Compound	Method	Remark	Tensile modulus [GPa]
amorphous Si28.5Zr8O44.4N19	ML-r2SCAN+rVV10	a learned potential made the glass	114
amorphous AgSbTeSe (atomic ratio Ag:Sb:Te:Se = 22:33:34:11)	ML-r2SCAN+rVV10	a learned potential made the glass	29.1
amorphous Al29.9Si14.1O22.4N33.6	ML-r2SCAN+rVV10	a learned potential made the glass	204
amorphous HfCH (atomic ratio Hf:C:H = 11:74:15, ρ = 2.265 g/cm³)	ML-r2SCAN+rVV10	a learned potential made the glass	223
amorphous silicon tungsten oxide (W/(Si+W) = 0.04)	ML-r2SCAN+rVV10	a learned potential made the glass	66
amorphous Si27.5Ti9.2O43.7N19.7	ML-r2SCAN+rVV10	a learned potential made the glass	116
amorphous Ni85Pt15	ML-r²SCAN	a learned potential made the glass; the modulus is about 15% above a fully relaxed glass's	128
amorphous AsTeS (atomic ratio As:Te:S = 3:88:9)	ML-r2SCAN+rVV10	a learned potential made the glass	18.8
amorphous Ge16.8Ga11Lu8.8O63.4	ML-r2SCAN+rVV10	a learned potential made the glass	88
CoYP glass (atomic ratio Co:Y:P = 87:5:8)	ML-r²SCAN	a learned potential made the glass; the modulus is about 15% above a fully relaxed glass's	142
amorphous Ge60Sb7La28As5	ML-r2SCAN+rVV10	a learned potential made the glass	56
SnAgGe glass (atomic ratio Sn:Ag:Ge = 46:31:23)	ML-r2SCAN+rVV10	a learned potential made the glass	50.3
amorphous Ti20.6Hf16.2O43N20.3	ML-r2SCAN+rVV10	a learned potential made the glass	156
TaAlHfCa glass (atomic ratio Ta:Al:Hf:Ca = 78:12:6:4)	ML-r²SCAN	a learned potential made the glass; the modulus is about 15% above a fully relaxed glass's	125
amorphous FeHfB (atomic ratio Fe:Hf:B = 51:5:44)	ML-r²SCAN	a learned potential made the glass; the modulus is about 15% above a fully relaxed glass's	226
amorphous In20.1Al8.3Ga7.9Sn3.1O60.6	ML-r2SCAN+rVV10	a learned potential made the glass	116
amorphous Si83Zr17 oxynitride with 20% N	ML-r2SCAN+rVV10	a learned potential made the glass	96
amorphous Si20.5La12.2Al3.2O64.1	ML-r2SCAN+rVV10	a learned potential made the glass	75
amorphous Si23.7Al7.9La7.9O39.3N21.2	ML-r2SCAN+rVV10	a learned potential made the glass	118
amorphous La28.3Si7.5Ta3.5O49.8N10.9	ML-r2SCAN+rVV10	a learned potential made the glass	82
amorphous W19.8Ti4.4Y1.9Zn1.4O72.5	ML-r2SCAN+rVV10	a learned potential made the glass	44.0
amorphous Al17.4Mg12.5Zr5.7Si4.8O59.6	ML-r2SCAN+rVV10	a learned potential made the glass	127
amorphous Ti22.8Ta7.4Zr1.9O67.9	ML-r2SCAN+rVV10	a learned potential made the glass	115
amorphous CaBCH (atomic ratio Ca:B:C:H = 20:18:35:27, ρ = 2.396 g/cm³)	ML-r2SCAN+rVV10	a learned potential made the glass	148
amorphous Co82P18	ML-r²SCAN	a learned potential made the glass; the modulus is about 15% above a fully relaxed glass's	162
amorphous Al17.8Si10.5Zr8O63.7	ML-r2SCAN+rVV10	a learned potential made the glass	114
amorphous GaGeSe (atomic ratio Ga:Ge:Se = 23:15:62)	ML-r2SCAN+rVV10	a learned potential made the glass	27.4
amorphous LaAsSe (atomic ratio La:As:Se = 52:6:42)	ML-r2SCAN+rVV10	a learned potential made the glass	49.5
amorphous Hf21.1In14.7O64.2	ML-r2SCAN+rVV10	a learned potential made the glass	129
amorphous Te30.2Na6.2O63.6	ML-r2SCAN+rVV10	a learned potential made the glass	41.8
amorphous Hf26.7Ba9.9O63.4	ML-r2SCAN+rVV10	a learned potential made the glass	96
amorphous Ta22.1In9O68.8	ML-r2SCAN+rVV10	a learned potential made the glass	96